HgAg₅Ti [P4/nmm] | ML-DFT (r2SCAN) | interband part of Im ε(ω) at a photon energy of 1.5 eV 29
Ba₃Li₄Ge₂N₆ [C2/m] | ML-DFT (r2SCAN) | frequency of the most intense IR-active phonon 506 cm⁻¹
Pb3Te2I2 [Pnnm], at 300 K | ML-r2SCAN+rVV10 | κL at 100 nm grain size 0.5 W m-1 K-1
Zr₂AgPt₃ [P4/mmm] | ML-DFT (r2SCAN) | Young's modulus (Y) 142 GPa
Rb5PS [P4/mmm] | ML-DFT (r2SCAN) | magnetization M 0.00 μB/atom
AgAu₄Y₂Sb₃ [P4̄m2] | ML-DFT (r2SCAN) | interband part of Im ε(ω) at a photon energy of 3 eV 15
PdCaTeO₆ [P312] | ML-r2SCAN shifted to the HSE06 gap | predicted offset of the absorption onset above the band gap 0.13 eV
GaAl4P5 [Imm2] | ML-r2SCAN+rVV10 and r2SCAN | maximum longitudinal piezoelectric voltage coefficient g33* 3 mV m/N